Within ML-r2SCAN, tetragonal Cu₂Ge₂Sc (I4/mmm) is found to have a free-carrier plasma frequency of 4.52 eV.
a-HfSiO₄ covered by Ga, with 2 interfacial O atoms per nm² was studied in ML-r2SCAN (remark: a learned potential made the glass), where its unrelaxed work of separation equals 1.04 J m-2.
bilayer AuI was studied in ML-r²SCAN+rVV10 (remark: this method failed a lab check), where its separation energy per unit area equals 0.262 J m-2.
orthorhombic KMo₂O₈Yb (Pbcn) was studied in ML-r²SCAN, quasi-harmonic to first order, where its r²SCAN orientation-averaged coefficient of linear thermal expansion at room temperature equals 12.6 10⁻⁶/K.